# Output of a DFT surrogate (not simulated directly)

Calculations on R-3c Ba3W2O9(01-12) covered by Immm Ti3B4(001) with ML-r²SCAN+rVV10 (remark: this method failed a lab check) yield a work of separation W_sep of 1.43 J/m².

Calculations on Cr3Cd3HgMoO16 (Imm2) (temperature: 300) with ML-r²SCAN yield a Tr(κ_L)/3 of the isotopically pure material at 300 K (BTE, r2SCAN functional) of 0.80 W/mK.

Calculations on SiWO4 (P-421m) with ML-r²SCANh yield a high-frequency relative permittivity of 5.52.

Calculations on HfS2 monolayer on an Al(111) electrode with ML-r²SCAN+rVV10 yield an energy per unit area to separate the interface into unrelaxed slabs of 0.51 J/m².

Calculations on the InGaAs2–Nb0.9La0.1O2.4 interface with ML-r²SCAN with hybrid band edges (remark: a learned potential made the glass; this method failed a lab check) yield a conduction band lineup (Nb0.9La0.1O2.4 measured from InGaAs2) of 1.55 eV.

Calculations on largely disordered Sr on top of HfSiO4 with ML-r²SCAN (remark: a learned potential made the glass) yield a work per unit area to separate the interface without relaxation of 2.89 J/m².

Calculations on a monoclinic La4Sb2AsTe(0 0 1) slab (P2/m) with ML-r²SCAN+rVV10 yield a workfunction of 3.62 eV.

Calculations on hexagonal ordered Ac6Mg0.5Zn0.5Sb2 (P-62m) with ML-r²SCAN+rVV10 yield an E_form of -0.66 eV atom⁻¹.